CdZn3Se4 [P-43m], T = 300 K | ML-r2SCAN+rVV10 | κL (isotopically pure) 8.3 W/m-K
non-crystalline IGTO (Sn:In:Ga = 46:38:16) | ML-r2SCAN (remark: a learned potential made the glass) | static relative permittivity εr 14.9
amorphous Ge0.7Al0.3O1.59N0.18/SiGe heterojunction | ML-r2SCAN with hybrid band edges (remark: a learned potential made the glass; this method failed a lab check) | conduction band offset of the insulator with respect to the semiconductor 0.88 eV
non-crystalline gallium-germanium-selenium (31 at.% Ga, 55 at.% Ge and 14 at.% Se) | ML-r2SCAN+rVV10 (remark: a learned potential made the glass) | formation energy E_f -0.02 eV per atom
ZnPdCuGe [F-43m] | ML-r2SCAN | ħω_p 6.96 eV
C4O2N10(210) surface [P212121], from the bulk band edges | ML-HSE06 | ionization energy 7.98 eV
non-crystalline Al-Si-Sc-O (cation ratio Al:Si:Sc = 54:27:19) | ML-r2SCAN (remark: a learned potential made the glass) | predicted gap with tail states 4.30 eV
hexagonal CdSe(0001)A on GaGeTe(0001) | ML-r2SCAN+rVV10 with HSE06 band edges | valence band offset of the film with respect to the substrate -0.63 eV
non-crystalline tin-germanium-tellurium-selenium (4 at.% Sn, 43 at.% Ge, 33 at.% Te and 20 at.% Se) | ML-r2SCAN+rVV10 (remark: a learned potential made the glass) | ρ 5.30 g/cm3
K3NaFeW6O20 [P21] | ML-r2SCAN+U | ΔEf -2.25 eV per atom
non-crystalline bismuth-germanium-tellurium-sulfur (24 at.% Bi, 22 at.% Ge, 24 at.% Te and 30 at.% S) | ML-r2SCAN+D3 (remark: a learned potential made the glass) | energy of formation -0.18 eV per atom
Sr2GeSe4(100) with an AuSn(0001) overlayer | ML-r2SCAN+rVV10 with HSE06 band edges (remark: this method failed a lab check) | electron injection barrier 0.73 eV